Values estimated by a neural network for possibly hypothetical materials (not simulated directly).

ML-DFT (r2SCAN) gives Zr2Ti3Ir2 (Immm) a first-moment Debye temperature of 318 K.
ML-DFT (r2SCAN) gives cobalt triphosphide skutterudite a first-moment Debye temperature of 644 K.
ML-DFT (r2SCAN) predicts that Ga2O4Sn (Ama2) has a first-moment Debye temperature of 657 K.
ML-DFT (r2SCAN) gives HfN3Sr3 (P6_3/m) a first-moment Debye temperature of 469 K.
ML-DFT (r2SCAN) gives Ca12SiC23 (Pm) a first-moment Debye temperature of 927 K.
ML-DFT (r2SCAN) gives Ga4Ir4Sr3 (I-43m) a first-moment Debye temperature of 256 K.
ML-DFT (r2SCAN) predicts that BiCa3N3 (P-6m2) has a first-moment Debye temperature of 530 K.
ML-DFT (r2SCAN) gives C4Cd6Ni3Zn3Zr (P6_3/m) a first-moment Debye temperature of 465 K.
ML-r²SCAN+U predicts that Bi2NiO5 (P-1) has a first-moment Debye temperature of 573 K.
ML-r²SCAN+rVV10 predicts that MoO2S2W (P-6m2) has a first-moment Debye temperature of 675 K.
ML-r²SCAN+rVV10 gives In2N4W (Fd-3m) a first-moment Debye temperature of 710 K.
ML-r²SCAN+U predicts that KVO(PO4) (potassium vanadyl phosphate) (P4/n) has a first-moment Debye temperature of 867 K.